Estimated by a model fitted to DFT

At the surrogate HSE06 level, a V_Si vacancy beside N replacing an O atom in α-quartz SiO2 shows a binding energy for N_O(-1) + v_Si(0) → N_O–v_Si(-1) of 3.27 eV.
At the estimated HSE06 level, Cr at an interstitial site and the Si_C substitutional defect on neighbouring sites in 4H-SiC in P63mc shows a binding energy (positive if they attract) (Si_C(0) + Cr_i(0) → Si_C–Cr_i(0)) of 0.6 eV.
At the ML-HSE06 level, the Na_Al-C_i pair in θ-Al2O3 shows a binding energy with pair and constituents neutral of 5.33 eV.
At the ML-HSE06 level, the Be-on-In substitution as a nearest neighbour of Mn occupying one In site in zinc-blende InP shows a binding energy (positive if they attract) (Be_In(-1) + Mn_In(+1) → Be_In–Mn_In(0)) of 0.3 eV.
At the ML-estimated HSE06 level, a nearest-neighbor pair of substitutional Zn on the Ge sublattice and substitutional La on the Ge sublattice in diamond-cubic Ge in Fd-3m shows a binding energy (attraction positive) for La_Ge(+1) + Zn_Ge(-2) → La_Ge–Zn_Ge(-1) of 1.21 eV.
At the ML-predicted HSE06 level, the In-on-Zr substitution and substitutional Si on the Zr site side by side in baddeleyite (ZrO2) shows a pair binding energy (In_Zr(+1) + Si_Zr(+1) → In_Zr–Si_Zr(+2)) of 0.48 eV.
At the ML-estimated HSE06 level, interstitial Na beside a Ca_Hf substitution in monoclinic HfO2 shows a binding energy (positive if they attract) (Ca_Hf(-2) + Na_i(+1) → Ca_Hf–Na_i(-1)) of 0.77 eV.
According to surrogate HSE06, the P_La-Sc_La pair in rhombohedral perovskite LaAlO3 has a binding energy (attraction positive) for P_La(-3) + Sc_La(0) → P_La–Sc_La(-3) of 0.27 eV.
According to ML-HSE06, an extra Co atom between lattice sites and the Nb-on-Ga substitution on neighbouring sites in β-Ga2O3 has a charge-conserving binding energy for Nb_Ga(+1) + Co_i(+1) → Nb_Ga–Co_i(+2) of -0.38 eV.
At the surrogate HSE06 level, the Nb_Zn-W_Ga pair in crystalline InGaZnO4, with Ga and Zn ordered in rows shows an energy lowering upon pairing, Nb_Zn(+2) + W_Ga(+2) → Nb_Zn–W_Ga(+4) of -0.95 eV.
At the estimated HSE06 level, the first-neighbour pair formed by the Zn vacancy and substitutional P on the O site in wurtzite ZnO shows an energy lowering upon pairing, P_O(+1) + v_Zn(+1) → P_O–v_Zn(+2) of 5.2 eV.
At the estimated HSE06 level, the C_Zn-C_Zn pair in zinc-blende ZnTe shows a binding energy of the +2 complex of 0.9 eV.
At the estimated HSE06 level, substitutional Ag on the Ti site immediately neighbouring one C atom in place of a host Sr atom in tetragonal SrTiO3 shows a fixed-charge binding energy for Ag_Ti(-3) + C_Sr(0) → Ag_Ti–C_Sr(-3) of 0.67 eV.
According to ML-predicted HSE06, the Ti-on-Mo substitution paired with the Ba-on-Mo substitution at nearest-neighbour distance in 2H-MoS2 in P63/mmc has a stabilization energy of the pair in Ba_Mo(-1) + Ti_Mo(-1) → Ba_Mo–Ti_Mo(-2) of 0.65 eV.
According to estimated HSE06, a complex of substitutional Sc on the La site and one Mn atom in an interstitial position at nearest-neighbour separation in hexagonal La2O3 has a pair binding energy (Sc_La(0) + Mn_i(+1) → Sc_La–Mn_i(+1)) of 0.62 eV.
At the surrogate HSE06 level, the Na_Sn-Ta_Sn pair in α-SnO in P4/nmm shows a binding energy at E_F = the conduction band's bottom of 0.31 eV.
According to ML-predicted HSE06, a nearest-neighbor pair of a Fe_i interstitial and substitutional phosphorus on the arsenic sublattice in zinc-blende GaAs in F-43m has a binding energy (positive if they attract) (Fermi level at mid-gap) of 0.08 eV.
According to ML-predicted HSE06, the C_Ca substitutional defect directly beside Sr occupying one Ca site in fluorite CaF2 has a defect-pair binding energy for C_Ca(+2) + Sr_Ca(+1) → C_Ca–Sr_Ca(+3) of 0.45 eV.
According to surrogate HSE06, In substituting for Ga as a nearest neighbour of one O atom in an interstitial position in wurtzite GaN has a neutral binding energy of -0.09 eV.
At the ML-estimated HSE06 level, Nb substituting for Sn beside Ca in place of one Sn atom in cassiterite (SnO2) shows a binding energy for all-neutral constituents of 3.02 eV.
According to estimated HSE06 hybrid DFT, a pair made of a vanadium interstitial defect and P replacing O in cubic scandium oxide in Ia3̄, No. 206 has a complex binding energy (isolated defects minus complex) for neutral defects of 3.07 eV.
At the ML-HSE06 level, Cd on Hf's site next to interstitial Si in hafnon (HfSiO4) shows a charge-conserving binding energy for Cd_Hf(-2) + Si_i(+4) → Cd_Hf–Si_i(+2) of 3.91 eV.
According to surrogate HSE06, a complex of F replacing a N atom and interstitial Li in h-BN has a binding energy for F_N(0) + Li_i(+1) → F_N–Li_i(+1) of 0.83 eV.
At the ML-HSE06 level, the S_O substitutional defect in the first coordination shell of the Ca-on-Ge substitution in α-quartz GeO2 in P3121 shows a binding energy (positive if they attract) (Ca_Ge(0) + S_O(+2) → Ca_Ge–S_O(+2)) of 4.59 eV.
According to surrogate HSE06, a single Al atom replacing Mg paired with a single Ba atom replacing Mg at nearest-neighbour distance in rock-salt MgO has a binding energy for E_F pinned at the valence band's top of -0.25 eV.
According to ML-estimated HSE06, a nearest-neighbor pair of a Mn atom occupying an Al site and a Ga atom occupying an Al site in wurtzite AlN has a pair binding energy (Ga_Al(0) + Mn_Al(+2) → Ga_Al–Mn_Al(+2)) of -0.01 eV.
According to surrogate HSE06, the first-neighbour pair formed by substitutional O on the Ge site and the Be_Ge substitutional defect in SiGe, ordered as zinc blende (the real alloy is random) has a binding energy, neutral complex from neutral partners of 2.05 eV.
According to ML-HSE06, Te substituting for O paired with Ca substituting for Hf at nearest-neighbour distance in Hf0.5Zr0.5O2 in hafnia's polar orthorhombic form, with Hf and Zr in alternate (001) planes has a stabilization energy of the pair in Ca_Hf(0) + Te_O(+4) → Ca_Hf–Te_O(+4) of 2.95 eV.
According to ML-HSE06, the N interstitial paired with Re on the B sublattice at nearest-neighbour distance in cubic BAs in F-43m has a neutral binding energy of 1.72 eV.
At the ML-estimated HSE06 level, a single Ba atom replacing Ga as a nearest neighbour of a single C atom replacing Ga in zinc-blende GaSb in F-43m shows a binding energy (positive if they attract) (Fermi level at mid-gap) of 0.8 eV.
At the surrogate HSE06 level, a nearest-neighbor pair of a Fe interstitial and a Cu_i interstitial in wurtzite BeO in P63mc shows an energy lowering upon pairing, Cu_i(0) + Fe_i(0) → Cu_i–Fe_i(0) of 1.18 eV.
According to ML-HSE06, the Be_C-K_i complex in diamond has a binding energy (positive if they attract) (Be_C(-1) + K_i(+1) → Be_C–K_i(0)) of 2.4 eV.